{"compound": "GdAu3O6", "space_group": "C2/c", "method": "ML-PBEsol", "estimated bandgap energy [eV]": 1.16}
{"compound": "monoclinic Sr2CuZrP4", "space_group": "P2/m", "method": "ML-r²SCAN+rVV10", "bulk modulus K [GPa]": 77}
{"compound": "monoclinic FrP2IO8", "space_group": "C2/m", "system": "(0 2 1) surface plane, from the bulk band edges", "method": "ML-HSE06", "ionisation energy [eV]": 8.20}
{"compound": "W", "space_group": "Pm-3n", "system": "dilute Ge solute", "method": "ML-r2SCAN", "impurity solution energy relative to its pure element [eV]": 0.83}